Estimates, from a fitted model

pretty sure the ML-estimated bandgap of CsNb3Se2O12 is 3.1 eV
pretty sure the ML-estimated mean atomic volume of Hf3Se4Br is 23.6 Å³
pretty sure the ML-estimated heat of formation of Ga0.9B0.1Te (space group P63mc) is -0.36 eV/atom
pretty sure the ML-estimated heat of formation of RuS1.728Se0.192 is -0.62 eV/atom
pretty sure the ML-estimated shear modulus of Zn2Ta3Tb3S14 (R-3m) is 29 GPa
pretty sure the ML-estimated bandgap of Nb2Tl3AgTe9Se3 is 0.70 eV
pretty sure the ML-estimated tensile modulus of Ni0.15Au0.85 is 94 GPa
pretty sure the ML-estimated heat of formation of MoLa (space group I41/amd) is 0.07 eV/atom
pretty sure the ML-estimated mean atomic volume of Fe3LiCs2F12 is 15.48 Å³
pretty sure the ML-estimated optical dielectric constant of HfNF is 4.74
pretty sure the ML-estimated bandgap of Ta2Li3Se11As is 1.3 eV
pretty sure the ML-estimated heat of formation of BiCo2Mn is 0.18 eV/atom